Surrogate-model predictions

Si2CN4(100)/rubidium tetrafluoroaluminate (001) interface by estimated r²SCAN+rVV10 → work of separation W_sep 0.1 J/m2
SrNbO3(101)/copper(100) interface by estimated r²SCAN+rVV10 → work of separation W_sep 1.8 J/m2
lutetium monosulfide (100)/LiPb(10-11) interface by estimated r²SCAN+rVV10 → work of separation W_sep 1 J/m2
I4/mmm Pa(110) on Fm-3m NaF(100) by estimated r²SCAN+rVV10 (remark: this method failed a lab check: work of separation) → work of separation W_sep 0.8 J/m2
I4/mmm Ba2HfS4(001) on Pnma Ca2Si(001) by estimated r²SCAN+rVV10 → work of separation W_sep 0.8 J/m2
magnesium(0001)/silicon disulfide (100) interface by estimated r²SCAN+rVV10 (remark: this method failed a lab check: work of separation) → work of separation W_sep 0.2 J/m2
antimony telluride (0001)/yttrium oxyfluoride (0001) interface by estimated r²SCAN+rVV10 → work of separation W_sep 0.2 J/m2
ErMg(110)/CaNb2O4(010) interface by estimated r²SCAN+rVV10 (remark: this method failed a lab check: work of separation) → work of separation W_sep 1.5 J/m2
Y3Ge4(001)/K2HgO2(110) interface by estimated r²SCAN+rVV10 (remark: this method failed a lab check: work of separation) → work of separation W_sep 1.7 J/m2
potassium(111)/indium(101) interface by estimated r²SCAN+rVV10 → work of separation W_sep 0.7 J/m2
ruthenium aluminide (100)/lanthanum hexaboride (111) interface by estimated r²SCAN+rVV10 → work of separation W_sep 4 J/m2
PdCu3(100)/tungsten carbide (10-11) interface by estimated r²SCAN+rVV10 → work of separation W_sep 3.8 J/m2